{"formula": "Ge61Si20Te9S10 glass (at.%)", "xc": "ML-r²SCAN+rVV10", "remark": "a learned potential made the glass", "density (d) [g/cm³]": 4.5}
{"formula": "tetragonal zirconium silicon sulfide (001)/rhombohedral copper aluminum oxide (01-12)", "xc": "ML-r²SCAN+rVV10 with HSE06 band edges", "remark": "this method failed a lab check", "Ec − EF at the interface [eV]": 2.1}
{"formula": "TiO2–Al2O3–GeO2 glass (52.8 mol% TiO2, 22.7 mol% Al2O3, 24.5 mol% GeO2)", "xc": "ML-r²SCAN+rVV10", "remark": "a learned potential made the glass", "E [GPa]": 119}
{"formula": "crystalline Hf3W/a-Al2O3 interface", "xc": "ML-DFT (r2SCAN)", "remark": "a learned potential made the glass; this method failed a lab check", "WF_eff [eV]": 3.6}
{"formula": "single-layer zirconium diselenide/Ti2CCl2", "xc": "ML-r²SCAN+rVV10", "rigid work of separation [J/m^2]": 0.2}
{"formula": "Sr2Gd3Al3CoO12", "sg": "Cc", "case": "neutral Co vacancy, Co-rich", "xc": "ML-r²SCAN+U", "ΔEf [eV]": 3.1}
{"formula": "Th6PtC4", "sg": "Cmcm", "case": "(010) surface", "xc": "an ML model of the study of adsorption in HSE06+D4 (starting from r²SCAN's structures)", "ΔE_ads(CO) at the HSE06-D4 level [eV]": -2.5}
{"formula": "cobalt(0001) in contact with scheelite-type calcium molybdate (001)", "xc": "ML-r²SCAN+rVV10 with HSE06 band edges", "Ec − EF at the interface [eV]": 0.7}
{"formula": "a-Si0.7Al0.3O1.85 on a single-layer tungsten diselenide substrate", "xc": "ML-r²SCAN with hybrid band edges", "remark": "a learned potential made the glass; this method failed a lab check", "conduction band offset (Si0.7Al0.3O1.85 relative to WSe2) [eV]": 2.0}
{"formula": "glassy Cu84Ba16 (at.%)", "xc": "ML-DFT (r2SCAN)", "remark": "a learned potential made the glass", "density (d) [g/cm³]": 7.0}
{"formula": "β-AlxIn1−xGaO3 (x = 0.5)/β-(InxGa1−x)2O3 (x = 0.125) heterojunction, pseudomorphic on β-Al0.75In0.5Ga0.75O3(−201)", "xc": "an ML model of a dielectric-dependent hybrid+SOC", "remark": "this method failed a lab check", "valence band discontinuity ΔEv (positive if higher in β-Al0.5In0.5GaO3) [eV]": 0.2}
{"formula": "AlMoO3", "sg": "R-3", "xc": "ML-r²SCAN+U", "bulk modulus B0 [GPa]": 229}
{"formula": "BaRaSi4O10", "sg": "C2/c", "xc": "ML-DFT (r2SCAN)", "static k value": 8}
{"formula": "Tl2Sn6B2P6S23", "sg": "C2/m", "case": "Mg_P", "xc": "ML-r²SCAN with HSE06 band edges", "remark": "further charges may be stable", "(-/0) acceptor level above the valence band [eV]": 0.5}
{"formula": "a-SiO2/a-HfO2 (oxide layer: 75% Li + 25% Gd)", "xc": "ML-DFT (r2SCAN)", "remark": "a learned potential made the glass; this method failed a lab check; the HfO2 is largely crystalline", "Vt shift [V]": -0.77}
{"formula": "tungsten(110) in contact with bismite-type bismuth oxide (−101)", "xc": "ML-r²SCAN+rVV10 with HSE06 band edges", "Ec − EF at the interface [eV]": 1.3}
{"formula": "solid solution of indium in platinum at a temperature of 650 K", "xc": "ML-DFT (r2SCAN)", "grain-boundary segregation free energy ΔG_seg [eV]": -0.2}
{"formula": "InAs/Hg0.1875Cd0.125Mg0.6875Se on InAs(110)", "xc": "ML-HSE06+SOC", "remark": "this method failed a lab check", "valence band discontinuity ΔEv (positive if higher in InAs) [eV]": 1.2}
{"formula": "aluminium", "sg": "P63/mmc", "case": "dilute limit of Sn doping", "xc": "ML-DFT (r2SCAN)", "heat of solution with respect to the pure elemental solute [eV]": 1.1}
{"formula": "Ag3Sb deposited on InAlAs2(110)", "xc": "ML-DFT (r2SCAN)", "interfacial energy γ [J/m^2]": 0.6}
{"formula": "dicesium carbonate", "sg": "P63/mmc", "case": "(0001) slab", "xc": "ML-r²SCAN+U", "valence band maximum below the vacuum level [eV]": 3.4}
{"formula": "monolayer PtSe2 on Sc(0001)", "xc": "ML-r²SCAN+rVV10 with HSE06 band edges", "remark": "this method failed a lab check", "Ec − EF at the interface [eV]": 1.4}
{"formula": "WNi4 deposited on zinc oxide (0001)", "xc": "ML-r²SCAN with HSE06 band edges", "remark": "this method failed a lab check", "Ec − EF at the interface [eV]": 0.2}
{"formula": "indium monoarsenide", "sg": "F-43m", "case": "V_In, at the allowed chemical potentials that minimize its formation energy", "xc": "ML-r²SCAN+rVV10 with HSE06 band edges", "remark": "further charges may be stable", "defect formation enthalpy with the Fermi energy at midgap [eV]": 2.3}